Machine-learning estimates, not calculations

Compound; System; Theory; Charge-conserving binding energy for B_Al(-1) + C_Al(-3) → B_Al–C_Al(-4) [eV]
α-Al2O3; boron substituting for aluminum paired with carbon at an aluminum site; estimated HSE06; 2.17